Ba(110)/Sn-ended orthorhombic perovskite-structured CaSnO3(010) | ML-r2SCAN+rVV10 (remark: this method failed a lab check) | interfacial work of separation: 2.67 J m-2
Cr(110)/B-ended aluminium diboride-structured AlB2(10−14) | ML-r2SCAN+rVV10 (remark: this method failed a lab check) | interfacial work of separation: 3.77 J m-2
Cd(0001) on Li2O(111) (antifluorite structure) | ML-r2SCAN+rVV10 (remark: this method failed a lab check) | interfacial work of separation: 0.45 J m-2
K(110)/orthorhombic perovskite-structured CaZrO3(001) | ML-r2SCAN+rVV10 (remark: this method failed a lab check) | interfacial work of separation: 0.41 J m-2